Surrogate-model predictions for known or invented materials.

TlBi2ScO6 [R3] by ML-r2SCAN, quasi-harmonic to first order => mean linear thermal expansion coefficient at room temperature from r2SCAN 8.1 ppm/K
AlTaC2 [R-3m] by ML-r2SCAN, quasi-harmonic to first order => mean linear thermal expansion coefficient at room temperature from r2SCAN 7.0 ppm/K
FeSe2 [Cmce] by ML-DFT-r2SCAN => orientation-averaged linear expansion coefficient α(300 K) 13.4 ppm/K
Tm2NiSb [P21/m] by ML-r2SCAN, quasi-harmonic to first order => mean linear thermal expansion coefficient at room temperature from r2SCAN 11.4 ppm/K